Predictions of a model fitted to DFT for materials that may not exist

With ML-DFT (r2SCAN), we obtain for TiPd2Bi in P4/mmm, tetragonal an unscreened free-carrier plasma energy ħω_p of 4.50 eV.
With ML-r²SCAN+U, we obtain for PbBiNi2O6 in Pmmm, orthorhombic an unscreened free-carrier plasma energy ħω_p of 1.84 eV.
With ML-DFT (r2SCAN), we obtain for Sr5Al3Ge6Pd4 in R3m, rhombohedral an unscreened free-carrier plasma energy ħω_p of 3.13 eV.
With ML-DFT (r2SCAN), we obtain for Ca2RuSc3Zn4 in P4mm an unscreened free-carrier plasma energy ħω_p of 3.63 eV.
With ML-DFT (r2SCAN), we obtain for CaGa3Cu2Ag5Ir2Pt4 in P-4m2, tetragonal an unscreened free-carrier plasma energy ħω_p of 4.39 eV.
With ML-DFT (r2SCAN), we obtain for Hf3TlC2 in P63/mmc, hexagonal an unscreened free-carrier plasma energy ħω_p of 3.88 eV.
Calculations on YAl5ZnCuAu6 in P4/mmm, tetragonal with ML-DFT (r2SCAN) yield an unscreened free-carrier plasma energy ħω_p of 6.18 eV.
With ML-DFT (r2SCAN), we obtain for TiAlAuNi in F-43m, cubic an unscreened free-carrier plasma energy ħω_p of 4.19 eV.
With ML-DFT (r2SCAN), we obtain for Pd5Au4Sn in Cmmm, orthorhombic an unscreened free-carrier plasma energy ħω_p of 5.05 eV.
Calculations on TaMg5Cu2 in I4/mmm, tetragonal with ML-DFT (r2SCAN) yield an unscreened free-carrier plasma energy ħω_p of 4.22 eV.
Calculations on Ho3NiTe2C2 in Immm, orthorhombic with ML-r²SCAN+rVV10 yield an unscreened free-carrier plasma energy ħω_p of 2.74 eV.
With ML-DFT (r2SCAN), we obtain for BaCuGa6 in P-421m an unscreened free-carrier plasma energy ħω_p of 4.90 eV.
With ML-DFT (r2SCAN), we obtain for Sc2Mo2N5 in P4/mmm, tetragonal an unscreened free-carrier plasma energy ħω_p of 4.23 eV.
Calculations on Ni3Cr2Mn in Cm with ML-DFT (r2SCAN) yield an unscreened free-carrier plasma energy ħω_p of 2.76 eV.
Calculations on Cu3Ir4 in I4/mmm with ML-DFT (r2SCAN) yield an unscreened free-carrier plasma energy ħω_p of 5.66 eV.
With ML-DFT (r2SCAN), we obtain for La4Ir3In in Pmm2, orthorhombic an unscreened free-carrier plasma energy ħω_p of 2.99 eV.